Machine-learning estimates for real and hypothetical materials.

Task: estimate the ML-r2SCAN+rVV10 result for RhAsSe (No. 55) (temperature: 300).
Answer: r2SCAN-BTE orientationally averaged lattice thermal conductivity at room temperature in the isotopically pure limit 24.8 W/(m K)

Q: What does ML-r2SCAN+rVV10 give for Cs2Rb2CaIn2As4 (No. 49) (temperature: 300)?
A: The r2SCAN-BTE orientationally averaged lattice thermal conductivity at room temperature in the isotopically pure limit is 0.54 W/(m K).

Q: What does ML-r2SCAN meta-GGA give for Co3Ge (No. 194)?
A: The ΔHf is 0.06 eV per atom.

Task: estimate the ML-r2SCAN meta-GGA result for Pa2Fe3Co (No. 8).
Answer: predicted electronic band gap 0.00 eV

Task: estimate the ML-r2SCAN, quasi-harmonic to first order result for CaLaV2O6 (No. 6).
Answer: average linear CTE at room temperature (r2SCAN) 8.8 ×10⁻⁶ K⁻¹

Q: What does ML-r2SCAN+rVV10 give for amorphous As8Si92 (remark: a learned potential made the glass)?
A: The mass density (ρ) is 3.68 g/cc.

Q: What does ML-r2SCAN+rVV10 give for amorphous Sc41Ba38Co21 oxide (remark: a learned potential made the glass)?
A: The formation energy relative to the pure elements is -3.14 eV per atom.

Q: What does an ML model of the study of adsorption in HSE06+D4 (starting from r2SCAN's structures) give for the (11-20) surface of ZnInAlO4 (R3m)?
A: The adsorption energy E_ads of OH calculated using HSE06 with the D4 dispersion correction is 1.32 eV.

Q: What does ML-r2SCAN meta-GGA give for ScTa(VO4)2(SO4) (No. 9)?
A: The hole eff. mass is 5.1 m0.

Q: What does ML-HSE06 hybrid DFT give for a Ru_Nb center in corundum-type Mg4Nb2O9 (remark: further charges may be stable)?
A: The (0/-1) defect level above the top of the valence band is 2.38 eV.

Q: What does ML-r2SCAN meta-GGA give for the (01-1) surface plane of CsTbSi2O6 (No. 2)?
A: The E_surf is 0.72 J m⁻².

Q: What does ML-r2SCAN+rVV10 give for TlPrCl4 (No. 1)?
A: The hole eff. mass is 1.99 m0.

Task: estimate the ML-r2SCAN+rVV10 result for Pm-3m YPt3(110) on F-43m ZnTe(100), fit 2 (remark: this method failed a lab check).
Answer: ideal work of separation (W_sep) 2.20 J m⁻²

Q: What does ML-r2SCAN meta-GGA give for amorphous 60.1HfO2–23.1Nb2O5–16.8Ta2O5 (mol%) (remark: a learned potential made the glass)?
A: The dielectric constant κ (static) is 19.3.

Q: What does ML-r2SCAN with HSE06 band edges give for a Cr3Si/diamond(100) Schottky junction (remark: this method failed a lab check)?
A: The Ec − EF at the interface is 3.93 eV.

Task: estimate the ML-r2SCAN+rVV10 result for amorphous Te15Ge2Se83 (remark: a learned potential made the glass).
Answer: formation energy relative to the pure elements 0.08 eV per atom

Q: What does ML-r2SCAN meta-GGA give for Ta9B8 (No. 119)?
A: The predicted electronic band gap is 0.00 eV.

Q: What does ML-r2SCAN with hybrid band edges give for amorphous B0.8Ti0.2O1.16N0.29 on monolayer WS2 (remark: a learned potential made the glass; this method failed a lab check)?
A: The conduction band discontinuity (B0.8Ti0.2O1.16N0.29 minus WS2) is 1.29 eV.

Q: What does ML-r2SCAN+rVV10 with HSE06 band edges give for a Na_i center in SbPO4 (No. 11) (at the defect's most favorable μ limit) (remark: further charges may be stable)?
A: The formation energy with the Fermi level at midgap is 1.22 eV.

Task: estimate the ML-r2SCAN meta-GGA result for the (21-34) surface plane of CdSnS2 (No. 166).
Answer: E_surf 0.28 J m⁻²

Task: estimate the ML-r2SCAN meta-GGA result for MnP2 (No. 58).
Answer: shear modulus G 109 GPa

Task: estimate the ML-r2SCAN meta-GGA result for Ca7Sc3N9 (P21/m).
Answer: hole eff. mass 2.29 m0

Q: What does ML-r2SCAN meta-GGA give for ZnBeSi2O6 (No. 146)?
A: The direction-averaged coefficient of linear thermal expansion (CLTE) at room temperature is 5.8 ×10⁻⁶ K⁻¹.

Q: What does ML-r2SCAN meta-GGA give for Nb4InAg3Pd16 (Pmn21)?
A: The intraband plasma frequency is 2.59 eV.

Q: What does ML-r2SCAN meta-GGA give for the (10-17) surface of Pu2Cu17 (R-3m)?
A: The electron work function is 3.93 eV.

Task: estimate the ML-r2SCAN with HSE06 band edges result for an Er_Sr center in BaSr2O3 (No. 164) (remark: further charges may be stable; 4f levels left out).
Answer: (+1/0) defect level above the top of the valence band 4.12 eV

Q: What does ML-r2SCAN+rVV10 give for P-31c Ti6O(10-10) on P21/c Pt5Se4(001) (remark: this method failed a lab check)?
A: The ideal work of separation (W_sep) is 3.48 J m⁻².

Task: estimate the ML-r2SCAN meta-GGA result for amorphous Ni67Zr25Ge8 (remark: a learned potential made the glass; the modulus is about 15% above a fully relaxed glass's).
Answer: elastic modulus 114 GPa

Q: What does ML-r2SCAN with HSE06 band edges give for Mg2Y on CdTe(110) (remark: this method failed a lab check)?
A: The Ec − EF at the interface is -0.11 eV.

Task: estimate the ML-r2SCAN meta-GGA result for MgSb2O4 (No. 227).
Answer: predicted electronic band gap 2.83 eV

Q: What does ML-r2SCAN meta-GGA give for Nb2Ge2Ru12Au15N9 (No. 59)?
A: The predicted electronic band gap is 0.00 eV.

Q: What does ML-r2SCAN meta-GGA give for La3InS6 (No. 14)?
A: The r2SCAN-BTE orientationally averaged lattice thermal conductivity at room temperature in the isotopically pure limit is 1.23 W/(m K).